# Predictions of a model fitted to DFT for materials that may not exist (not simulated directly)

ML-r2SCAN gives non-crystalline Ge$_{12}$Te$_{3}$S$_{85}$ (remark: a learned potential made the glass) a dielectric constant κ (static) of 5.4.

ML-r2SCAN+rVV10 predicts that non-crystalline 49.1SiO$_{2}$·36.6ZrO$_{2}$·14.3La$_{2}$O$_{3}$ (remark: a learned potential made the glass) has a gravimetric density of 4.5 g cm⁻³.

ML-r2SCAN predicts that Ba2CaTa [I-4] has an estimated band gap of 0.0 eV.

ML-r2SCAN+rVV10 gives the (001) face of BiKSe$_{2}$ [P2$_{1}$/c] an IP of 4.9 eV.

ML-r2SCAN+rVV10 with HSE06 band edges gives a sulfur-on-silver antisite (S$_{\mathrm{Ag}}$) in TaAg$_{7}$S$_{6}$ [Cm] (remark: further charges may be stable) a (0/−) thermodynamic transition level above the valence band edge of 0.6 eV.

ML-r2SCAN predicts that Li3Fe6Ge4 [Immm] has a Drude plasma frequency of 2.3 eV.

ML-r2SCAN predicts that ReO3 on Ge(001) has an interface energy per unit area of -0.4 J m⁻².

ML-r2SCAN+rVV10 with HSE06 band edges predicts that R3m MoS2(0001) on P4/nmm BaHfN2(001) has a hole barrier from MoS$_{2}$ into BaHfN$_{2}$ of -0.7 eV.

ML-r2SCAN+rVV10 gives the (110) face of ordered AlAs$_{0.5}$Sb$_{0.5}$ [I$\bar{4}$2d] an IP of 5.3 eV.

ML-HSE06+SOC gives Al0.1875Ga0.8125As/GaP on GaAs0.375P0.625(110) (remark: this method failed a lab check) a hole barrier from Al$_{0.1875}$Ga$_{0.8125}$As into GaP of 0.5 eV.

ML-PBEsol gives Sc5Co2B5S10 [Pbcn] a bulk elastic modulus of 97 GPa.

ML-r2SCAN+rVV10 with HSE06 band edges gives P-4m2 Si3Ge(110) [diamond structure (100)] on R3m BaTiO3(11-20) a hole barrier from Si$_{3}$Ge into BaTiO$_{3}$ of 3.3 eV.

ML-r2SCAN+rVV10 gives R$\bar{3}$m Ca$_{2}$AsI(10$\bar{1}$4) covered by Cc Cu$_{2}$SiSe$_{3}$(010) (remark: this method failed a lab check) an ideal work of separation (W$_{sep}$) of 0.6 J m⁻².

ML-r2SCAN+rVV10 gives a bilayer of FeCl$_{2}$ (remark: this method failed a lab check) a work of adhesion (W$_{ad}$) of 0.21 J m⁻².

ML-r2SCAN+rVV10 gives RuSn$_{2}$Sc$_{2}$ [I4/mmm] an estimated band gap of 0.0 eV.

ML-r2SCAN+rVV10 gives non-crystalline 23.9In$_{2}$O$_{3}$·21Al$_{2}$O$_{3}$·30.4SnO$_{2}$·24.6ZnO (remark: a learned potential made the glass) a Young's modulus of 119 GPa.